# Learned estimates of DFT results for known or invented materials (not calculations)

Sc8OsCu2Te (P3m1, no. 156) was studied in ML-HSE06+D3, where its formation energy from the elements equals -0.41 eV atom⁻¹.